Estimates, from a fitted model

Update: Pb1.92Bi0.08Pd ML-estimated Debye temperature is 184 K.
In what follows, the ML-estimated lattice thermal conductivity of PbS0.4Se0.6 is taken as 1.43 W/(m K).
OK so S2Sb has an ML-estimated enthalpy of formation of -0.20 eV/atom.
Note that the room-temperature ML-estimated C13 of F2 is 7.3 gigapascals.
Ge5V0.9Ta2.1O12F's room-temperature ML-estimated E_g is 1.99 eV.
As for Ba2CaGa7, its ML-estimated Debye temperature is 280 K.
Property summary for Ta0.05Sb0.95PbBrO2: ML-estimated band gap E_g, 2.45 electron-volts.
> what's the room-temperature ML-estimated fundamental gap of KPb3O2?
0.93 eV
The ML-estimated formation enthalpy of Ba2TeWO8 is close to -2.44 eV/atom.
At room temperature the ML-estimated bandgap of Ti0.08Ge0.92O2 is approximately 5.55 eV.
The ML-estimated elastic stiffness constant C11 of BIn2As3 is 134 gigapascals.
Yes — the room-temperature ML-estimated band-gap energy of Br3NbO is 1.9 eV.